Estimated by a model fitted to DFT

Q: What does ML-r2SCAN give for Mn migration by the interstitial mechanism in HfO2 [P21/c] (monoclinic, charge 0)?
A: The migration energy is 2.41 eV.